compound  symmetry  method  ε_2^inter(1 eV)
Ba2Mg3ZnCu3Hg  Cm  ML-DFT (r2SCAN)  38
Ta6Fe4RuW2  F222  ML-DFT (r2SCAN)  47
scandium monoantimonide  Pm-3m  ML-DFT (r2SCAN)  20
intermetallic Hf3RhPd2Ga3  P-6  ML-DFT (r2SCAN)  24
intermetallic Ba2Rh2Ag3  C2/m  ML-DFT (r2SCAN)  25
intermetallic Ba4RhCuZn2  P-6m2  ML-r²SCAN+rVV10  27
intermetallic La3Pt2Ir7  Cmmm  ML-DFT (r2SCAN)  49
Sc3Zn2In2Ni2Pd2  P3m1  ML-DFT (r2SCAN)  31